Task: estimate the ML-DFT (r2SCAN) result for Ca2AuLi3 (space group P-6m2).
Answer: lowest free-carrier plasma energy 4.07 eV

Task: estimate the ML-DFT (r2SCAN) result for Co4Ni4IrRhAu4 (space group P-1).
Answer: lowest free-carrier plasma energy 4.22 eV

Task: estimate the ML-DFT (r2SCAN) result for Eu2CoSb (space group Imm2).
Answer: lowest free-carrier plasma energy 0.93 eV

Q: What does ML-DFT (r2SCAN) give for Sr6Au2As (space group P21/c)?
A: The lowest free-carrier plasma energy is 1.44 eV.

Task: estimate the ML-DFT (r2SCAN) result for BiNi2MgGa4 (space group R-3m).
Answer: lowest free-carrier plasma energy 3.32 eV

Q: What does ML-DFT (r2SCAN) give for BaHg2Sn2 (space group I4/mcm)?
A: The lowest free-carrier plasma energy is 2.96 eV.

Q: What does ML-DFT (r2SCAN) give for Y2LaHfN4 (space group P2/m)?
A: The lowest free-carrier plasma energy is 4.36 eV.

Task: estimate the ML-DFT (r2SCAN) result for LaTa2Ga6 (space group P6/mmm).
Answer: lowest free-carrier plasma energy 3.14 eV

Task: estimate the ML-DFT (r2SCAN) result for Ti3GaN (space group Cmcm).
Answer: lowest free-carrier plasma energy 2.13 eV

Q: What does ML-DFT (r2SCAN) give for Mg2Ga9Ge (space group P4/mmm)?
A: The lowest free-carrier plasma energy is 8.06 eV.

Q: What does ML-DFT (r2SCAN) give for Sc5Cu4S10 (space group C2/m)?
A: The lowest free-carrier plasma energy is 1.19 eV.

Q: What does ML-DFT (r2SCAN) give for Y3ScCo8P8 (space group R3)?
A: The lowest free-carrier plasma energy is 1.84 eV.

Task: estimate the ML-DFT (r2SCAN) result for Ce3Ni13B2 (space group P6/mmm).
Answer: lowest free-carrier plasma energy 1.73 eV

Task: estimate the ML-DFT (r2SCAN) result for HfRhSi (space group Ima2).
Answer: lowest free-carrier plasma energy 1.64 eV

Task: estimate the ML-DFT (r2SCAN) result for Hf6Be3In2GaAg4 (space group R3m).
Answer: lowest free-carrier plasma energy 1.73 eV

Task: estimate the ML-DFT (r2SCAN) result for BaBe5 (space group P6/mmm).
Answer: lowest free-carrier plasma energy 3.42 eV

Q: What does ML-DFT (r2SCAN) give for HfZrO2 (space group P-6)?
A: The lowest free-carrier plasma energy is 0.71 eV.

Task: estimate the ML-DFT (r2SCAN) result for Sr8CuZn2 (space group Cm).
Answer: lowest free-carrier plasma energy 1.49 eV

Task: estimate the ML-DFT (r2SCAN) result for EuNi2Mg2 (space group C2/m).
Answer: lowest free-carrier plasma energy 2.93 eV

Q: What does ML-DFT (r2SCAN) give for Au2GaSi2 (space group P21/m)?
A: The lowest free-carrier plasma energy is 3.40 eV.

Task: estimate the ML-DFT (r2SCAN) result for Gd2Zr6Sn3O8 (space group P4/mmm).
Answer: lowest free-carrier plasma energy 0.75 eV

Q: What does ML-DFT (r2SCAN) give for Hf15TaAl7Fe16 (space group P-1)?
A: The lowest free-carrier plasma energy is 1.40 eV.

Task: estimate the ML-r2SCAN+rVV10 result for BiGeTe3 (space group P21/m).
Answer: lowest free-carrier plasma energy 1.75 eV

Q: What does ML-DFT (r2SCAN) give for La2CaCo5 (space group I4/mmm)?
A: The lowest free-carrier plasma energy is 1.08 eV.

Q: What does ML-DFT (r2SCAN) give for Sc2RuAuAl4 (space group Amm2)?
A: The lowest free-carrier plasma energy is 2.90 eV.

Q: What does ML-DFT (r2SCAN) give for Cr2SSe2 (space group Immm)?
A: The lowest free-carrier plasma energy is 0.69 eV.

Q: What does ML-DFT (r2SCAN) give for Y3Ti6Si4Ge (space group P1)?
A: The lowest free-carrier plasma energy is 1.30 eV.

Q: What does ML-DFT (r2SCAN) give for Pd5NiGe (space group P4/mmm)?
A: The lowest free-carrier plasma energy is 4.01 eV.

Task: estimate the ML-DFT (r2SCAN) result for EuRhPtO6 (space group P312).
Answer: lowest free-carrier plasma energy 0.70 eV

Task: estimate the ML-DFT (r2SCAN) result for Zr2MnMoC4 (space group R-3m).
Answer: lowest free-carrier plasma energy 2.50 eV

Q: What does ML-DFT (r2SCAN) give for SrVSi3 (space group P63/mmc)?
A: The lowest free-carrier plasma energy is 1.91 eV.

Q: What does ML-DFT (r2SCAN) give for Pd5Ge (space group Cm)?
A: The lowest free-carrier plasma energy is 3.72 eV.